# Estimates from a network trained on simulations for materials that may not exist (not first-principles results)

| Crystal | Space group | Method | Mean electron mass [m_e] |
|---|---|---|---|
| In₅NaS₈ | #216 | ML-r2SCAN meta-GGA | 0.14 |
| Na2Y2Te4PtSe | Pccm | ML-r2SCAN+rVV10 | 0.5 |
| Ga₁₃TlMnHfSb₁₂Se₁₆ | #63 | ML-r2SCAN meta-GGA | 0.6 |
| CuSb₃₁O₄₈ | #1 | ML-r2SCAN meta-GGA | 21 |
| H₈C₆N₃Cl₉O₄ | #6 | ML-r2SCAN+rVV10 | 5 |
| LiMnAgF₆ | #148 | ML-r2SCAN+U | 5 |
| Ag₂GdBO₄ | #5 | ML-r2SCAN meta-GGA | 0.6 |
| AlCu₂BiSr₂O₇ | #160 | ML-r2SCAN+U | 1.6 |
| Sn₂CsI₅ | #65 | ML-r2SCAN+rVV10 | 0.20 |
| ZnAg₃F₈ | #8 | ML-r2SCAN meta-GGA | 10 |
| Na₄Ge₃S₈ | #15 | ML-r2SCAN meta-GGA | 0.9 |
| Na₆OBr₂Cl₂ | #148 | ML-r2SCAN+rVV10 | 0.4 |
| RuCaO₄Cl | #12 | ML-r2SCAN meta-GGA | 6 |
| Mg₃Sr₂O₅ | #47 | ML-HSE06 with spin-orbit coupling where it matters, over all directions | 0.5 |
| TiSr₂Ge₂H₄O₁₀ | #139 | ML-r2SCAN meta-GGA | 3 |
| Na6Sb4O13 | P21 | ML-r2SCAN meta-GGA | 0.4 |